Estimates, from a fitted model

Each compound, then its ML-estimated coefficient of thermal conductivity [W m⁻¹ K⁻¹]
V2.235Fe0.745O4, 5.7
Zr2SbSi, 18.8
CaMn(CO3)2, 3.76
RbLu(WO4)2, 2.71
Ba4Ti3O10, 1.73
Sr0.01Ca0.99Fe2As2 (I4/mmm), 2.98
Mg0.5Co0.5Te (F-43m), 3.04
Bi5O12Tb3, 1.50
K6Mn0.99Sr0.01Te4, 1.17
Cs3Tm2Cu4Br13, 0.315
Gd0.24Sm0.76ScO3 (Pnma), 2.21
ZnGeAs0.56P1.44, 11.7
Se4Mo3Cl, 2.90
Sr7Ag44As23, 5.5
PrNd6O10Cl, 1.72
TbHf0.8Ti0.2Sb (I4/mmm), 8.2
CsLaCdSe3, 0.73
CdBiSBr1.2Cl0.8, 0.497
GaBi2Se2Cl3O7, 0.92
AlBi3O6, 1.44
Sm2Al4Zn2O11, 3.34
Bi4MgSe7, 0.79
KTl7O4, 1.00
Mg2Tm6Se11, 2.15
GeCr2S4, 1.63
GdCo5P3, 3.75
Sr3Al2Cu2F16, 1.67
Eu0.82Sr0.18O, 2.08
Yb0.4Y1.6Si2O7, 4.56
Sm3Ga5S12, 1.52
Na5NbIn10O20, 3.60
Na2Li4Sc3Cu2F19, 2.03